# Values estimated by a neural network for materials that may not exist

ML-r²SCAN gives Ni7ZnAs2 (I4/mmm) a σ_abs/V for a small spherical nanoparticle in water at λ = 400–700 nm of 20.0 μm²/μm³.
ML-r²SCAN gives Ag3Au4Ca3Cu2Ir6 (P-3m1, trigonal) a σ_abs/V for a small spherical nanoparticle in water at λ = 400–700 nm of 16.2 μm²/μm³.
ML-r²SCAN gives As3Ca4O2Pr2 (I4/mmm, tetragonal) a σ_abs/V for a small spherical nanoparticle in water at λ = 400–700 nm of 6.45 μm²/μm³.
ML-r²SCAN predicts that the Au-Al-Pt compound Au6AlPt (I4/mmm, tetragonal) has a σ_abs/V for a small spherical nanoparticle in water at λ = 400–700 nm of 23.8 μm²/μm³.
ML-r²SCAN gives the Sr-Au-Co compound Sr4Au9Co13 (P-6m2, hexagonal) a σ_abs/V for a small spherical nanoparticle in water at λ = 400–700 nm of 18.6 μm²/μm³.
ML-r²SCAN gives Zr2AuAs (R-3m) a σ_abs/V for a small spherical nanoparticle in water at λ = 400–700 nm of 16.1 μm²/μm³.
ML-r²SCAN predicts that MnGa2FeB2 (P-62m) has a σ_abs/V for a small spherical nanoparticle in water at λ = 400–700 nm of 11.2 μm²/μm³.
ML-r2SCAN+rVV10 gives Cu10Ge4Te9 (Fm-3m, cubic) a σ_abs/V for a small spherical nanoparticle in water at λ = 400–700 nm of 12.0 μm²/μm³.
ML-r²SCAN gives HfGa2 (I41/amd) a σ_abs/V for a small spherical nanoparticle in water at λ = 400–700 nm of 10.6 μm²/μm³.
ML-r²SCAN gives palladium tin arsenide (Pd7SnAs2) (Imm2, orthorhombic) a σ_abs/V for a small spherical nanoparticle in water at λ = 400–700 nm of 20.1 μm²/μm³.
ML-r2SCAN+rVV10 predicts that mercury osmium oxide (HgOsO4) (C2/c, monoclinic) has a σ_abs/V for a small spherical nanoparticle in water at λ = 400–700 nm of 18.8 μm²/μm³.
ML-r2SCAN+rVV10 predicts that La6Sb2AsO3 (Pm) has a σ_abs/V for a small spherical nanoparticle in water at λ = 400–700 nm of 9.1 μm²/μm³.
ML-r²SCAN predicts that the La-Ni-Ga compound La3Ni2Ga9 (Immm, orthorhombic) has a σ_abs/V for a small spherical nanoparticle in water at λ = 400–700 nm of 12.8 μm²/μm³.
ML-r²SCAN predicts that the Zr-Pd-Tl compound ZrPdTl (P-62m, hexagonal) has a σ_abs/V for a small spherical nanoparticle in water at λ = 400–700 nm of 12.6 μm²/μm³.
ML-r²SCAN predicts that AsCLaNi2 (Cmcm, orthorhombic) has a σ_abs/V for a small spherical nanoparticle in water at λ = 400–700 nm of 18.2 μm²/μm³.
ML-r²SCAN gives the Dy-Cu-Zn-Al compound DyCuZnAl2 (I4mm, tetragonal) a σ_abs/V for a small spherical nanoparticle in water at λ = 400–700 nm of 13.9 μm²/μm³.